Values estimated by a neural network for possibly hypothetical materials:

We ran ML-r2SCAN+rVV10 on NbI4 [Cmc21] and found that its cohesive energy is 3.1 eV/atom.
We ran ML-r2SCAN+rVV10 on Ge2S3 [Pnma] and found that its cohesive energy is 3.8 eV/atom.
When FeCuSn [P-3m1] is calculated with ML-r2SCAN, the cohesive energy is 3.8 eV/atom.
We ran ML-r2SCAN+rVV10 on Cu8Cd3RhSn4Te8As8 [Imm2] and found that its cohesive energy is 3.3 eV/atom.